Machine-learning estimates for known or invented materials

Compound  Symmetry  Theory  Mean phonon frequency [cm-1]
VB2  P6/mmm  ML-r²SCAN  542
tetragonal LaAuGe  I4$_1$md  ML-r²SCAN  107
tetragonal CaZnPF  P4/nmm  ML-r²SCAN  212
monoclinic TlAgRe$_2$O$_8$  C2/m  ML-r2SCAN+rVV10  338
tetragonal LiTcO$_4$  I4$_1$/a  ML-r²SCAN  400
MgZn4O5  I4/m  ML-r²SCAN  299
orthorhombic Ba$_2$ScGaS$_5$  Cmc2$_1$  ML-r2SCAN+rVV10  189
RhTe6Cl3  R-3c  ML-r2SCAN+rVV10  127